ML estimates for known or invented materials (not simulated directly)

## ThO2(110)/RbI(110) interface
ML-r²SCAN+rVV10 results
remark: this method failed a lab check
work of separation: 0.45 J/m2

## LuS(100)/Fe(110) interface, coincidence cell 2
ML-r²SCAN+rVV10 results
remark: this method failed a lab check
work of separation: 2.28 J/m2

## BeSiN2(010)/KNdTe2(0001) interface, coincidence cell 2
ML-r²SCAN+rVV10 results
remark: this method failed a lab check
work of separation: 0.23 J/m2

## GdAlO3(100)/CdZnTe2(100) [zincblende (110)] interface
ML-r²SCAN+rVV10 results
remark: this method failed a lab check
work of separation: 0.57 J/m2

## R-3m B6As(10-11) on Fm-3m ZrO2(110)
ML-r²SCAN+rVV10 results
remark: this method failed a lab check
work of separation: 1.67 J/m2

## hexagonal C(0001)/InSe(0001) [P-6m2] interface
ML-r²SCAN+rVV10 results
remark: this method failed a lab check
work of separation: 0.27 J/m2

## V2B3(010)/CsICl2(11-20) interface
ML-r²SCAN+rVV10 results
remark: this method failed a lab check
work of separation: 2.18 J/m2

## Fm-3m ZrB12(100) on P4/mmm Ba2Nb5O9(001)
ML-r²SCAN+rVV10 results
remark: this method failed a lab check
work of separation: 2.27 J/m2

## Sc4C3(110)/Cr3Si(110) interface
ML-r²SCAN+rVV10 results
remark: this method failed a lab check
work of separation: 4.27 J/m2

## TiSi2(021) [Cmcm]/TiAl3(001) interface
ML-r²SCAN+rVV10 results
remark: this method failed a lab check
work of separation: 3.24 J/m2

## SrHfO3(010)/La2SiO5(010) interface, coincidence cell 2
ML-r²SCAN+rVV10 results
remark: this method failed a lab check
work of separation: 1.47 J/m2

## P4/mmm MnGa(001) on R-3m CuAlO2(11-20)
ML-r²SCAN+rVV10 results
remark: this method failed a lab check
work of separation: 1.76 J/m2

## PdTe2(0001)/TiGa3(101) interface
ML-r²SCAN+rVV10 results
remark: this method failed a lab check
work of separation: 1.69 J/m2

## F-43m ZnS(110) on P42/mnm RuO2(100), fit 2
ML-r²SCAN+rVV10 results
remark: this method failed a lab check
work of separation: 0.71 J/m2

## I4/mmm Sr2TiO4(001) on P42/mnm SnO2(101)
ML-r²SCAN+rVV10 results
remark: this method failed a lab check
work of separation: 1.39 J/m2

## RbO(001)/BAs(110) interface
ML-r²SCAN+rVV10 results
remark: this method failed a lab check
work of separation: 0.43 J/m2

## Ag(111)/CdSiAs2(101) interface
ML-r²SCAN+rVV10 results
remark: this method failed a lab check
work of separation: 1.09 J/m2

## LiGa(111)/ZnCr2O4(100) interface
ML-r²SCAN+rVV10 results
remark: this method failed a lab check
work of separation: 2.17 J/m2

## Y5Si3(0001)/Cu3Au(111) interface
ML-r²SCAN+rVV10 results
remark: this method failed a lab check
work of separation: 2.61 J/m2

## RuAs2(010)/Si3Ge(210) [diamond structure (310)] interface
ML-r²SCAN+rVV10 results
remark: this method failed a lab check
work of separation: 1.97 J/m2

## P63/mmc Mg(0001) on Fm-3m CaO(100)
ML-r²SCAN+rVV10 results
remark: this method failed a lab check
work of separation: 0.55 J/m2

## YSe(100)/ZnSe(100) interface
ML-r²SCAN+rVV10 results
remark: this method failed a lab check
work of separation: 0.96 J/m2

## MgB2(10-11)/Sr3BiN(110) interface
ML-r²SCAN+rVV10 results
remark: this method failed a lab check
work of separation: 0.84 J/m2

## MgPdF6(01-12)/Mg3Sb2(10-11) interface
ML-r²SCAN+rVV10 results
remark: this method failed a lab check
work of separation: 2.89 J/m2